# Properties predicted by machine learning for known or invented materials (not simulated directly)

We ran ML-r²SCAN+rVV10 with HSE06 band edges on orthorhombic BaCO$_{3}$(101) grown on tetragonal PbTiO$_{3}$(100), lattice match 2 and found that its VBO (BaCO$_{3}$ − PbTiO$_{3}$) is -1.39 eV.
We ran ML-r2SCAN meta-GGA on Pt$_{12}$MnNi$_{3}$ (P4/mmm) and found that its formation energy from the elements is -0.20 eV per atom.